Estimates, from a fitted model

ML-estimated bulk modulus K [gigapascals]
NaMgZn2F7 73
YbCd2 48.3
CuCrO3 159
BaAl3Pt2 100
Ca3Al4O9 102
Ta6VSb3O25 128
LaCu 47.5
lead monofluoride (PbF) 45.5
GePb2O4 (C2) 37.1
Sc2MnB6 204
GaCoNi 174
VFeReRu 278
bismuth phosphide (BiP) (R3m) 44.6
LiSc0.995Cr0.005GeO4 122
CeIr3B 218
CeAs4P12 40.3
Hf0.03Nb0.97N 297
Ag3Sb11 49.3
HfC2 (I4/mmm) 210
Mn5Al6Si6O28 142
SrCdPF 62
PdCrP2O7 71
H4SnI3N 10.8
ZnIr6Ru2O16 282